Estimated by a model fitted to DFT

With estimated r2SCAN+rVV10, we obtain for P63/mmc CuS(0001) on I-42d CuAlS2(101) (remark: this method failed a lab check: work of separation) a work of separation per unit area of 0.7 J m⁻².
With estimated r2SCAN+rVV10, we obtain for R-3 ZnPtF6(01-12) on P63mc GaN(10-10) a work of separation per unit area of 1.12 J m⁻².
With estimated r2SCAN+rVV10, we obtain for a marcasite-type nickel diantimonide (010)/rhombohedral magnesium titanate (10-14) junction (remark: this method failed a lab check: work of separation) a work of separation per unit area of 0.49 J m⁻².
With estimated r2SCAN+rVV10, we obtain for a hexagonal Ta5N6(0001)/cubic lanthanum hexaboride (111) junction a work of separation per unit area of 2.16 J m⁻².
Calculations on a cubic tantalum carbide (100)/trigonal CaMg2Sb2(10-11) junction with estimated r2SCAN+rVV10 (remark: this method failed a lab check: work of separation) yield a work of separation per unit area of 0.81 J m⁻².
Calculations on Fm-3m Rh(100) on Im-3m Li(100) with estimated r2SCAN+rVV10 yield a work of separation per unit area of 3.3 J m⁻².
With estimated r2SCAN+rVV10, we obtain for a tetragonal niobium arsenide (101)/tetragonal ditantalum silicide (101) junction a work of separation per unit area of 3.24 J m⁻².
Calculations on a hexagonal dihafnium sulfide (10-12)/rhombohedral RbDyO2(10-11) junction with estimated r2SCAN+rVV10 (remark: this method failed a lab check: work of separation) yield a work of separation per unit area of 1.7 J m⁻².
With estimated r2SCAN+rVV10, we obtain for Pm-3m TiIr3(100) on P-4m2 HgCdTe2(100) [zincblende (110)] (remark: this method failed a lab check: work of separation) a work of separation per unit area of 2.58 J m⁻².
With estimated r2SCAN+rVV10, we obtain for a hexagonal Nb3S4(10-10)/B2 PrMg(111) junction a work of separation per unit area of 2 J m⁻².
With estimated r2SCAN+rVV10, we obtain for I4/m Nb5Se4(110) on Pm-3m ThTe(100) a work of separation per unit area of 2.3 J m⁻².
Calculations on Fm-3m Co2FeAl(111) on I4/mcm Hf2Si(211) with estimated r2SCAN+rVV10 yield a work of separation per unit area of 4.5 J m⁻².
Calculations on a hexagonal potassium phosphide (10-10)/tetragonal NiSi3P4(101) junction with estimated r2SCAN+rVV10 yield a work of separation per unit area of 1.24 J m⁻².
Calculations on a cubic aluminum arsenide (110)/orthorhombic palladium diselenide (001) junction with estimated r2SCAN+rVV10 yield a work of separation per unit area of 0.41 J m⁻².
With estimated r2SCAN+rVV10, we obtain for I4/mmm In(110) on P4/mmm TiAlN2(110) [rock salt (100)] a work of separation per unit area of 0.83 J m⁻².
With estimated r2SCAN+rVV10, we obtain for a cubic rubidium hexachlorostannate (111)/4H-CdBr2(0001) junction a work of separation per unit area of 0.23 J m⁻².